Estimates for ideal, clean interfaces

* B6P(01-12) (R-3m) grown on CaH2(001) (Pnma): surrogate r²SCAN+rVV10 work of separation 2.34 J/m²
* Na(110) (Im-3m) grown on ZrSe2(0001) (P-3m1): surrogate r²SCAN+rVV10 (remark: this method failed a lab check: work of separation) work of separation 1.22 J/m²
* Sn(100) (I4_1/amd) grown on InGaP2(100) (P-4m2) [zincblende (110)]: surrogate r²SCAN+rVV10 (remark: this method failed a lab check: work of separation) work of separation 0.82 J/m²
* LiPd(0001) (P-6m2) grown on HfS3(001) (P2_1/m): surrogate r²SCAN+rVV10 (remark: this method failed a lab check: work of separation) work of separation 2.06 J/m²
* Fm-3m CoSi2(111) on Fd-3m Si(111): surrogate r²SCAN+rVV10 (remark: this method failed a lab check: work of separation) work of separation 3.19 J/m²
* I41/a CaZnF4(001) on Fd-3m C(110): surrogate r²SCAN+rVV10 work of separation 0.34 J/m²
* Ti2GaC(0001) (P6_3/mmc) grown on Ti5Si3(10-10) (P6_3/mcm): surrogate r²SCAN+rVV10 work of separation 4.51 J/m²
* Sn(100)–Ta3N5(110) interface: surrogate r²SCAN+rVV10 (remark: this method failed its lab check) work of separation 0.91 J/m²